| crystal | symmetry | system | method | remark | result |
|---|---|---|---|---|---|
| monoclinic methylammonium hexafluorosilicate | C2/c | at 300 K | ML-DFT-r2SCAN | - | lattice contribution to thermal conductivity in the isotopically pure limit 1.57 W/m-K |
| monoclinic tantalum pentoxide | C2/c | F incorporated on the O sublattice | ML-DD-RSH-CAM | further charges may be stable | trap level E_t − E_v (1+/0) 5.06 eV |
| film of cubic K2PdCl6(110) on cubic GaAs(100), lattice match 2 | - | - | ML-r2SCAN+rVV10 with HSE06 band edges | - | VBM of K2PdCl6 relative to GaAs -1.72 eV |
| hexagonal Nb7In3O19 | P63/m | - | ML-DFT-r2SCAN | - | r2SCAN electronic dielectric constant 6.56 |